1. orthorhombic strontium gadolinium oxide (SrGd$_{2}$O$_{4}$) (space group Pnma), $\mathrm{Fe_{Gd}}$ center: ML-r2SCAN with HSE06 band edges (remark: further charges may be stable) ε(0/-) − E$_{v}$ 3.02 eV
2. trigonal potassium zinc gallium phosphide (KZnGa$_{3}$P$_{4}$) (space group P3m1), $\mathrm{v_{Zn}}^{0}$ center, under zinc-rich conditions: ML-r2SCAN+rVV10 E$_{form}$ 1.95 eV